Ag4 Au3 B1 Se3 Te2 (P2₁), T = 300 K; ML-r2SCAN+rVV10; median free path (heat carriers) 8.1 nm
As4 O19 Pb2 Si2 (P4₂/mmc); ML-r²SCAN; estimated least direct gap 1.14 eV
Pd(001)/Li₂O(110); ML-r2SCAN+rVV10 (remark: this method failed a lab check); work of adhesion (at most twice the metal's surface energy) 1.41 J/m²
Cs4 S11 Ta2 (P-1); ML-r2SCAN+rVV10; distance to the next conduction band 0.05 eV
O6 Sr1 V2 (Pnma), T = 300 K; ML-r²SCAN; isochoric heat capacity 2.42 MJ/(m³ K)
Ba3Tl3Ga9As16 (Pmmn); ML-r2SCAN+rVV10 shifted to the HSE06 gap; refractive index at long wavelengths 3.66
CsHICl (Pm); ML-r2SCAN+rVV10 shifted to the HSE06 gap; Abbe number 29.4
Ag1 Mg23 Y6 (Fm-3m); ML-r²SCAN; plasmonic quality −ε1/ε2 at 633 nm 0.61